ML estimates for real and hypothetical materials

With ML-r2SCAN, we obtain for Na3NbO4 (sodium niobium oxide) (Pmn2_1, no. 31) a bulk modulus of 46 GPa. With ML-r2SCAN, we obtain for the Ru-Pd compound Ru4Pd3 (Immm, no. 71) a bulk modulus of 256 GPa. Calculations on the Ca-Zn compound Ca3Zn11 (Immm, no. 71) with ML-r2SCAN yield a bulk modulus of 62 GPa. Calculations on Pd2Fe2Ge3 (C2/m) with ML-r2SCAN yield a bulk modulus of 121 GPa.